# Estimates from a network trained on simulations for known or invented materials

crystal & symmetry & case & functional & remark & transition level ε(+1/0) measured from the VBM [eV] \\
\hline
Ba₂MgAlTlCrS₇ & No. 2 & S vacancy & ML-DD-RSH-CAM & further charges may be stable & 1.68 \\
CaAs2O6 & P-31m & F on O's site & ML-r2SCAN with HSE06 band edges & further charges may be stable & 4.42 \\
Cs3ZnH5 & I4/mcm & Be on Zn's site & ML-r2SCAN with HSE06 band edges & further charges may be stable & 0.42 \\
La2CuGaSe5 & Cmc21 & Zn on La's site & ML-r2SCAN+rVV10 with HSE06 band edges & further charges may be stable & 0.19 \\
As2S3 & P-1 & Cl on S's site & ML-DFT-HSE06 & further charges may be stable & 1.15 \\
Y₃ONS₂ & No. 12 & substitutional Br on the S site & ML-DFT-HSE06 & further charges may be stable & 3.19 \\
AgRhO₂ & No. 14 & substitutional Ho on the Ag site & ML-r2SCAN with HSE06 band edges & further charges may be stable; 4f levels left out & 1.64 \\
Zr3O3N2 & Cm & Nb on Zr's site & ML-r2SCAN with HSE06 band edges & further charges may be stable & 3.12 \\
LiGaSe2 & I-42d & interstitial Se & ML-DFT-HSE06 & further charges may be stable & 0.51 \\
Ta₂NbO₈ & No. 2 & substitutional Cl on the O site & ML-DFT-HSE06 & further charges may be stable & 3.01 \\
La2Pd2O5 & P42/m & Br on O's site & ML-DFT-HSE06 & further charges may be stable & 2.15 \\
Li10N3At & P-6m2 & interstitial Li & ML-DD-RSH-CAM & further charges may be stable & 3.26 \\
Pb₂Ti₃O₈ & No. 12 & interstitial Li & ML-DFT-HSE06 & further charges may be stable & 2.57 \\
MgBeS2 & I-42d & Ta on Mg's site & ML-r2SCAN with HSE06 band edges & further charges may be stable & 2.70 \\
CaSe & Fm-3m & Ba on Ca's site & ML-r2SCAN+rVV10 with HSE06 band edges & further charges may be stable & 0.01 \\
lithium metaniobate (LiNbO₃) & No. 161 & substitutional Fe on the Li site & ML-r2SCAN with HSE06 band edges & further charges may be stable & 4.44 \\